Task: estimate the ML-r2SCAN+U+rVV10 result for Ti5ZrO12 (space group C2/m) (for T = 300 K).
Answer: isotopically pure κph 3.6 W/(m K)

Task: estimate the ML-r2SCAN+U result for TiTeSeO6 (space group P21/c) (for T = 300 K).
Answer: isotopically pure κph 2.01 W/(m K)

Q: What does ML-r2SCAN+rVV10 give for AgZn2InTe4 (space group I-42m) (for T = 300 K)?
A: The isotopically pure κph is 3.7 W/(m K).

Q: What does ML-DFT (r2SCAN) give for SiAs2 (space group Pnma)?
A: The Tr(κL)/3 of the isotopically pure material at 300 K (BTE, r2SCAN functional) is 19.0 W/(m K).

Q: What does ML-DFT (r2SCAN) give for Li4CaCr3O12 (space group Pccm)?
A: The Tr(κL)/3 of the isotopically pure material at 300 K (BTE, r2SCAN functional) is 1.45 W/(m K).

Q: What does ML-DFT (r2SCAN) give for Cs3Cd16AsP12 (space group P4/mmm) (for T = 300 K)?
A: The isotopically pure κph is 0.91 W/(m K).

Task: estimate the ML-r2SCAN+rVV10 result for Ba6ThMn6S17 (space group P21) (for T = 300 K).
Answer: isotopically pure κph 0.97 W/(m K)

Task: estimate the ML-DFT (r2SCAN) result for BaRu2H6 (space group Pnma) (temperature: 300).
Answer: Tr(κL)/3 of the isotopically pure material at 300 K (BTE, r2SCAN functional) 3.8 W/(m K)

Task: estimate the ML-DFT (r2SCAN) result for Sr3B2S6 (space group R-3c) (temperature: 300).
Answer: Tr(κL)/3 of the isotopically pure material at 300 K (BTE, r2SCAN functional) 0.83 W/(m K)

Q: What does ML-DFT (r2SCAN) give for CaB4O6F2 (space group P-1) (for T = 300 K)?
A: The isotopically pure κph is 1.90 W/(m K).

Task: estimate the ML-r2SCAN+rVV10 result for NdBr3 (space group P63/m) (for T = 300 K).
Answer: isotopically pure κph 1.83 W/(m K)

Q: What does ML-r2SCAN+rVV10 give for Ba2BeAsN (space group P-1)?
A: The Tr(κL)/3 of the isotopically pure material at 300 K (BTE, r2SCAN functional) is 2.16 W/(m K).